| Crystal | Theory | Remark | Work of adhesion W_ad for rigid separation [J m⁻²] |
|---|---|---|---|
| LuMo gate electrode on amorphous hafnium oxide, interfacial oxygen 7 nm⁻² | ML-r²SCAN | a learned potential made the glass | 3.74 |
| TiY on amorphous SiO2 | ML-r²SCAN | a learned potential made the glass | 3.22 |
| crystalline Zr3SbN4 gate electrode on amorphous silica | ML-r²SCAN | a learned potential made the glass | 0.88 |
| Zn3Cu gate electrode on amorphous alumina | ML-r²SCAN | a learned potential made the glass | 0.75 |